Approximate values: calculated results with some random noise added.

For the charge-state transition level (−/3−) referenced to the VBM for the complex formed by Ga replacing Si and an interstitial O atom in 4H-SiC, the approximate HSE06 value is about 2.7 eV.
For interstitial Pd diffusion in ordered ferroelectric HfZrO4 (doubly positive), the Em along [1 0 0] expected from approximate r2SCAN is about 1.7 eV.
Method: approximate r²SCAN (Ansatz, on a learned potential's structure, mesh ang: 24, spin orbit: True); property: energy of segregation per defect; structure: a Σ13(134) grain boundary in Ir with C at interstitial site 3, F at the roomy substitutional site and N at the tight substitutional site; value: about -0.65 eV.
What does approximate r²SCAN+rVV10 with HSE06 band edges give for the conduction band lineup (ScTaO4 measured from Ga2O3) of ScTaO4(010) grown on rhombohedral Ga2O3(10-11)? about 1.64 eV.
In approximate HSE06 with spin–orbit coupling, the segregation energy with respect to a bulk site associated with P in a void of the film (site 2, with 1 Ti and 4 Si as neighbours) at a contact of amorphous Ti0.50Si0.50 on Si, sample 1 is -0.51 eV.
In the approximate HSE06 description of a vacancy of Hf next to interstitial H in HfZrO4 (Pc, an ordered alloy) (remark: v_Hf–H_i(-5) may not be converged), the metastable charge-state transition level (4−/5−) referenced to the VBM is 3.97 eV.
Note that the approximate HSE06 association energy (> 0 is attractive) for neutral defects for Zn on In's site next to a vacancy of In in zinc-blende InP (F-43m) (remark: Zn_In–v_In(0) can rearrange into a lower defect; the host may rearrange around Zn_In–v_In(0); Zn_In–v_In can rearrange into a lower defect; v_In(0) can rearrange into a lower defect; the host may rearrange around v_In(0); v_In can rearrange into a lower defect) is about 1.3 eV.
The approximate HSE06 number for the energy barrier for three-dimensional migration of La migration by the vacancy mechanism in GaP (F-43m, zinc-blende, on Ga's site, paired with a vacancy of Ga, charge -3) (remark: The r2SCAN search in 216 sites also met a path whose top is at only about 2.2 eV) is about 2.8 eV.
Within the approximate r2SCAN approximation, the association energy (> 0 is attractive) for Al(Zn) (q = +1) + N(O) (q = +4) -> (Al(Zn)–N(O)) (q = +5) for the complex formed by Al replacing Zn and N replacing O in InGaZnO4 (P2/m, #10, ordered mixed crystal) (remark: Al_Zn–N_O(+5) has rearranged away from the named sites; Al_Zn–N_O(+5) may not be converged; the host may rearrange around Al_Zn–N_O(+5); N_O(+4) may not be converged) takes the value about -2.0 eV.
The approximate HSE06 number for the association energy (> 0 is attractive) for Sn(Si) (q = 0) + Zn(Si) (q = 0) -> (Sn(Si)–Zn(Si)) (q = 0) of Sn on Si's site next to Zn on Si's site in diamond cubic Si (Fd-3m) is about 0.6 eV.
Density functional theory with approximate PBE0 puts the charge-state transition level (0/2−) referenced to the VBM for the complex formed by an interstitial H atom and an interstitial H atom in h-BN (P63/mmc, #194) at about 5.31 eV.
System: the RuAl(110)/tetragonal BaTiO3(100) interface (remark: this method failed a lab check: a barrier's change between two metals on one substrate); functional: approximate r²SCAN+rVV10 with HSE06 band edges; p-SBH: 3.32 eV.
